Estimates, from a fitted model

# ML-estimated heat of formation [eV/atom]
SmFeBr6 = -1.38
NaCuNi6N3F6 = -1.25
Zn4.47GaSn0.53O7 = -1.90
K4ZnCl6 = -2.09
LiHg2 = -0.33
Cmmm Ni7O2 = -0.35
YSi12 (Fm-3m, No. 225) = -0.07
ZnH2 (Pnma, No. 62) = 0.05
F6Nb = -2.95
Na4CeCd2Te2S4 = -1.24
KTlBr2 = -1.42
Ta6Fe2W3O24 = -2.63
SrSi3 = -0.29
Zr2SnO6 = -3.18
Ga2CuO4 = -1.85
La3AlIr10 = -0.58